{"compound": "triclinic In₃YS₆", "space_group": "P-1, no. 2", "method": "ML-r2SCAN+rVV10", "E_f [eV atom⁻¹]": -1.16}
{"compound": "bilayer Sn2Tl2Se5", "method": "ML-r2SCAN+rVV10", "remark": "this method failed a lab check", "work of adhesion (W_ad) [J/m^2]": 0.307}
{"compound": "amorphous In20S4Ge76", "method": "ML-r2SCAN+rVV10", "remark": "a learned potential made the glass", "formation energy [eV atom⁻¹]": 0.08}
{"compound": "triclinic magnesium metavanadate", "space_group": "P-1, no. 2", "method": "ML-PBEsol+U", "remark": "without LO-TO splitting", "maximum zone-center phonon frequency (no LO-TO splitting) [cm⁻¹]": 985}
{"compound": "trigonal Hf₃CdB₄Bi", "space_group": "P3m1, no. 156", "system": "Hf interstitial migration, path: the easiest", "method": "ML-r2SCAN on a learned potential's paths", "migration energy [eV]": 1.30}
{"compound": "amorphous Ge39Si5Se56", "method": "ML-HSE06", "remark": "a learned potential made the glass", "predicted E_g excluding tail states [eV]": 2.06}
{"compound": "monoclinic SnMnSe₃", "space_group": "P2₁/m, no. 11", "method": "ML-r2SCAN+rVV10", "bulk modulus B [GPa]": 36.4}
{"compound": "P21/c Pb2O3(10-1) on Imm2 SrSi6N8(010)", "method": "ML-r2SCAN+rVV10 with HSE06 band edges", "valence-band edge of Pb₂O₃ above that of SrSi₆N₈ [eV]": -0.33}
{"compound": "tetragonal silicon disulfide", "space_group": "I-42d, no. 122", "system": "Bi dopant on a Si site (Bi_{Si}), under the most favorable growth conditions for the defect", "method": "ML-r2SCAN with HSE06 band edges", "remark": "further charges may be stable", "midgap formation energy [eV]": 1.62}
{"compound": "orthorhombic Cd₂HgSe₂S", "space_group": "Cmc2₁, no. 36", "system": "N dopant on a S site (N_{S}), under the most favorable growth conditions for the defect", "method": "ML-r2SCAN+rVV10 with HSE06 band edges", "remark": "further charges may be stable", "midgap formation energy [eV]": 3.78}
{"compound": "Ga₀.₈₇₅Al₀.₁₂₅As/Al₀.₀₆₂₅Ga₀.₉₃₇₅As₀.₅P₀.₅ on a (001) GaAs substrate", "method": "ML-HSE06 with spin–orbit coupling", "remark": "this method failed a lab check", "conduction-band edge of Al₀.₀₆₂₅Ga₀.₉₃₇₅As₀.₅P₀.₅ above that of Al₀.₁₂₅Ga₀.₈₇₅As [eV]": 0.19}
{"compound": "orthorhombic Ga₃RhRu₂", "space_group": "Pca2₁, no. 29", "method": "ML-r2SCAN", "predicted band gap [eV]": 0.00}
{"compound": "rhombohedral HgSr₂Na₆O₆", "space_group": "R-3, no. 148", "method": "ML-PBEsol", "predicted band gap [eV]": 1.42}
{"compound": "tetragonal TiPaGe", "space_group": "P4/nmm, no. 129", "method": "ML-r2SCAN", "predicted band gap [eV]": 0.00}
{"compound": "glassy Ni-Ta-Si-Al (19 at.% Ta, 18 at.% Si and 8 at.% Al, balance Ni)", "method": "ML-r2SCAN", "remark": "a learned potential made the glass", "mass per unit volume [g/cm^3]": 9.85}
{"compound": "orthorhombic copper(II) iodate", "space_group": "Pbca, no. 61", "method": "ML-r2SCAN+rVV10", "bulk modulus B [GPa]": 44.1}